Machine-learning estimates for materials that may not exist.

crystal; symmetry; method; remark; result
Ga-Se-Si glass (34 at.% Se and 18 at.% Si, balance Ga); -; ML-r2SCAN with HSE06's shift; "a learned potential made the glass; this method failed a lab check"; predicted Tauc band gap 1.19 eV
KNaTl4Ga2F12; Fm-3m, No. 225; ML-r2SCAN; without LO-TO splitting; maximum zone-center phonon frequency (no LO-TO splitting) 545 1/cm
amorphous Fe37Al36Si27 oxide; -; ML-r2SCAN+rVV10; a learned potential made the glass; energy of formation -2.77 eV per atom
Cs4Rb2Mg2O5; C2/m, No. 12; ML-HSE06; -; predicted Eg 3.17 eV